Estimated by a model fitted to DFT

ML-predicted hybrid DFT (HSE06) predicts that Mg on Al's site next to interstitial C in alpha-Al2O3 [R-3c] (remark: shallow levels aren't counted) has a (3-/2-) level relative to the valence band maximum of 5.95 eV.
surrogate hybrid DFT (HSE06) predicts that As replacing Ga complexed with interstitial Li in β-Ga$_{2}$O$_{3}$ has a pairing energy (E$_{F}$ at midgap, > 0 is attractive) of -0.63 eV.
surrogate hybrid DFT (HSE06) gives Cu replacing Hf complexed with interstitial H in monoclinic HfO$_{2}$ [P2$_{1}$/c, No. 14] a pairing energy (E$_{F}$ at midgap, > 0 is attractive) of 1.4 eV.
ML-predicted hybrid DFT (HSE06) gives substitutional Ag complexed with substitutional Pt in diamond cubic Si [Fd$\bar{3}$m, No. 227] (remark: shallow levels aren't counted) a (-/0) level's depth below the conduction band minimum of 0.52 eV.
surrogate hybrid DFT (HSE06) gives Cl replacing O complexed with Re replacing Zr in monoclinic O$_{2}$Zr [P2$_{1}$/c, No. 14] (remark: shallow levels aren't counted) a (3-/2-) level relative to the valence band maximum of 5.18 eV.
ML-predicted hybrid DFT (HSE06) predicts that Ca replacing Si complexed with P replacing Si in quartz (O$_{2}$Si) [P3$_{2}$21, No. 154] has a pairing energy (($\mathrm{Ca_{Si}}$-$\mathrm{P_{Si}}$) (q = +1) from $\mathrm{Ca_{Si}}$ (q = 0) + $\mathrm{P_{Si}}$ (q = +1), > 0 is attractive) of 1.13 eV.
ML-hybrid DFT (HSE06) gives Te replacing C complexed with Zn replacing Si in zinc-blende CSi a pairing energy (neutral pair from neutral constituents, > 0 is attractive) of 5.53 eV.